Formula, Space group, System, Theory, Remark, Result
PtTi11O24, P-62m, (11-23)-oriented surface, ML-r2SCAN meta-GGA, -, surface energy 1.14 J/m2
KY2S3, P-3m1, -, ML-GGA-PBEsol, -, bulk modulus 58 GPa
Na2GeO2S, C2/c, -, ML-r2SCAN+rVV10, -, predicted band gap 3.29 eV
Sc4C3, I-43d, Mg incorporated on the Sc sublattice, ML-HSE06 hybrid DFT, further charges may be stable, transition level above valence band (0/-1) 0.00 eV
Ag5(AlF4)F4, I-4, -, ML-r2SCAN meta-GGA, -, electronic permittivity 3.14
Hf2Al6ZnSi3Ni2Au4, Cm, -, ML-r2SCAN meta-GGA, -, shear modulus 59 GPa
a-ZrO2–Ag3Y interface, -, -, ML-r2SCAN meta-GGA, a learned potential made the glass; this method failed a lab check, effective work function 3.64 eV
Sc2PTe2, R-3m, -, ML-r2SCAN+rVV10, -, bulk modulus 39.3 GPa
zinc(0001)/scheelite-structured YLF(112), -, -, ML-r2SCAN+rVV10 with HSE06 band edges, -, electron barrier 3.82 eV
CaAl2GeO6, Cc, -, ML-HSE06 hybrid DFT, -, electronic permittivity 3.02
RaSr2Si6O15, C2, T/K = 300, ML-r2SCAN meta-GGA, -, isotopically pure lattice thermal conductivity 1.88 W/(m K)
CuAg2PSO4, C2, T/K = 300, ML-r2SCAN meta-GGA, -, isotopically pure lattice thermal conductivity 0.69 W/(m K)
In3CrF6, Pmn2_1, -, ML-r2SCAN+U, -, hole mass 1.09 m_e
Ba2CaNpO6, I4/m, -, "ML-r2SCAN, with HSE06's ε∞", -, static permittivity 18.3
HfTiIr6, P4/mmm, -, ML-r2SCAN meta-GGA, -, energy of formation -0.80 eV/atom
Li2Ba4MgIrO6F6, I4/mmm, (001)-oriented surface, ML-r2SCAN+rVV10, -, ionization energy 4.28 eV
amorphous As18Ga17S65, -, -, ML-r2SCAN+rVV10, a learned potential made the glass, Young's modulus 21.1 GPa
amorphous SnO2 on monolayer MoSe2, -, -, ML-r2SCAN with hybrid band edges, a learned potential made the glass; this method failed a lab check, electron barrier -1.82 eV
Gd2CoCuO8, P2_1/c, -, ML-r2SCAN+U, -, predicted band gap 0.50 eV
amorphous SiAsSb (atomic ratio Si:As:Sb = 42:46:12), -, -, an ML model of a learned potential, -, density 4.23 g/cm³
amorphous GaSeS (atomic ratio Ga:Se:S = 38:30:32), -, -, ML-r2SCAN+D3, a learned potential made the glass, formation energy -0.62 eV/atom
amorphous SiO2/HfO2 with an oxide layer of 50% Ac and 50% Lu, -, -, ML-r2SCAN meta-GGA, a learned potential made the glass; this method failed a lab check; the HfO2 is largely crystalline, threshold shift -0.428 V
La4AuAsSe2, P-4, -, ML-HSE06 hybrid DFT, -, predicted band gap 0.00 eV
lead(111)/monoclinic tungsten trioxide-structured tungsten trioxide (−101), -, -, ML-r2SCAN+rVV10 with HSE06 band edges, -, electron barrier 0.08 eV
Ba3ZrV5O12, I2_12_12_1, -, ML-r2SCAN meta-GGA, -, bulk modulus 135 GPa
KTl2V3F12, R-3m, -, ML-r2SCAN+U and HSE06, -, electronic permittivity 2.54
Zr, Im-3m, dilute Pt solute, ML-r2SCAN meta-GGA, -, heat of solution from its element -1.73 eV
Pd4AgSe, C2/c, -, ML-r2SCAN meta-GGA, -, plasma frequency 3.29 eV
β-Mo2N(101)/M'-GdTaO4(001) interface, -, -, ML-r2SCAN+rVV10, this method failed a lab check, work of separation 2.23 J/m²
ThSnOTe2, P4/nmm, -, ML-r2SCAN+rVV10, -, plasma frequency 2.74 eV
amorphous In29.4Sn7Zn2.7O60.9, -, -, ML-r2SCAN+rVV10, a learned potential made the glass, density 6.78 g/cm³
AcCrO3, Imma, -, ML-HSE06 hybrid DFT, -, predicted band gap 4.37 eV